HfHg6Mg8CuTe16 (space group #8)
functional: ML-r2SCAN+rVV10
magnitude of the spin polarisation of the Fermi-level density of states: 23 %

Zn2Ni2ErP (space group #123)
functional: ML-r²SCAN
remark: 4f moments left out
magnitude of the spin polarisation of the Fermi-level density of states: 3 %

Th12TeIr4N (space group C2/m)
functional: ML-r2SCAN+rVV10
magnitude of the spin polarisation of the Fermi-level density of states: 4 %

Cu2Gd2Ge (space group #127)
functional: ML-r²SCAN
magnitude of the spin polarisation of the Fermi-level density of states: 6 %

CaBe2Ge2-type Co2ThP2
functional: ML-r²SCAN
magnitude of the spin polarisation of the Fermi-level density of states: 2 %

ReC2 (space group #194)
functional: ML-r²SCAN
magnitude of the spin polarisation of the Fermi-level density of states: 4 %

Al2RuTi2Si (space group #63)
functional: ML-r²SCAN
magnitude of the spin polarisation of the Fermi-level density of states: 2 %

Mn2V2Na3H12 (space group #81)
functional: ML-r2SCAN+rVV10
magnitude of the spin polarisation of the Fermi-level density of states: 100 %

Co3YbP2 (space group #59)
functional: ML-r²SCAN
magnitude of the spin polarisation of the Fermi-level density of states: 7 %

Ba2ZnReO6 (space group I4/m)
functional: ML-r²SCAN
magnitude of the spin polarisation of the Fermi-level density of states: 99 %

CuWSi2 (space group #139)
functional: ML-GGA-PBEsol
magnitude of the spin polarisation of the Fermi-level density of states: 5 %

PtSn12NiMn3Mg (space group #194)
functional: ML-r²SCAN
magnitude of the spin polarisation of the Fermi-level density of states: 0 %

Mn2BN (space group Cmcm)
functional: ML-r²SCAN
magnitude of the spin polarisation of the Fermi-level density of states: 0 %

Fr12FeIr3F28 (space group Immm)
functional: ML-r²SCAN
magnitude of the spin polarisation of the Fermi-level density of states: 91 %

Ru6Nb7B8 (space group #6)
functional: ML-r²SCAN
magnitude of the spin polarisation of the Fermi-level density of states: 2 %

Al2YCu4O8 (space group Cmmm)
functional: ML-r²SCAN
magnitude of the spin polarisation of the Fermi-level density of states: 3 %

Tl7Ni7Te4Pd (space group #200)
functional: ML-r2SCAN+rVV10
magnitude of the spin polarisation of the Fermi-level density of states: 3 %

V3PbO2 (space group #189)
functional: ML-r2SCAN+rVV10
magnitude of the spin polarisation of the Fermi-level density of states: 1 %

NiRe9Co2Zr12 (space group #8)
functional: ML-r²SCAN
magnitude of the spin polarisation of the Fermi-level density of states: 1 %

Mn8Sb3PtS16 (space group P-42m)
functional: ML-r2SCAN+rVV10
magnitude of the spin polarisation of the Fermi-level density of states: 3 %

Cr2PtO6 (space group #136)
functional: ML-r2SCAN+U
magnitude of the spin polarisation of the Fermi-level density of states: 98 %

Zr3Co2C5 (space group #129)
functional: ML-r²SCAN
magnitude of the spin polarisation of the Fermi-level density of states: 1 %

InMnNi2 (space group #8)
functional: ML-r²SCAN
magnitude of the spin polarisation of the Fermi-level density of states: 22 %

FeVSr (space group #129)
functional: ML-r2SCAN+rVV10
magnitude of the spin polarisation of the Fermi-level density of states: 2 %